Predictions of a model fitted to DFT for real and hypothetical materials (not calculations):

compound  symmetry  system  functional  remark  result
NbCuSb8Pt4Rh2  P4/mmm, #123  -  ML-r2SCAN meta-GGA  -  estimated energy gap 0.00 eV
B3Ru2PtRhW3  Cm, #8  -  ML-r2SCAN meta-GGA  -  formation energy -0.27 eV atom⁻¹
AlZnCuAgO4  I-42m, #121  T/K = 300  ML-r2SCAN meta-GGA  -  lattice thermal conductivity without isotope scattering 4.5 W/m·K
ThCuPO  P4/nmm, #129  neutral oxygen-site vacancy, O-rich  ML-r2SCAN meta-GGA  -  formation energy 6.40 eV
CaNpInZnO6  Pc, #7  -  ML-r2SCAN+U  -  effective hole mass 10.8 m0
melt-quenched amorphous Fe46Si19N26H9 (2.864 g/cc)  -  -  ML-r2SCAN+rVV10  a learned potential made the glass  tensile modulus 251 GPa
Rh2O3(100) [Pbcn] deposited on Y3Al5O12(100) [Ia-3d]  -  -  ML-r2SCAN+rVV10 with HSE06 band edges  -  valence band offset E_v(film) − E_v(substrate) 1.74 eV
Ca13Np3V2N18  Pm  -  ML-r2SCAN meta-GGA  -  electron band mass 6.9 m0
Mg2SbF(010) slab  Cmce, #64  from the bulk band edges  ML-HSE06 hybrid DFT  -  ionization potential 4.22 eV
Ca4Sb2O  I4/mmm, #139  carbon substitutional on antimony  ML-r2SCAN+rVV10 with HSE06 band edges  further charges may be stable  transition level ε(0/+1) measured from the VBM 0.06 eV
FrLiGa6As2S7  P2_1, #4  -  ML-HSE06 hybrid DFT  -  estimated energy gap 2.67 eV
HfCu2P2  P-3m1, #164  paired Cu-on-Hf and Hf-on-Cu antisites, charge: 0  ML-r2SCAN meta-GGA  -  antisite pair formation energy (nearby sites) 3.23 eV